Crystal; Space group; Functional; ε_s
Ca₆ZrO₈; Fm3̄m; ML-r²SCAN0; 11.9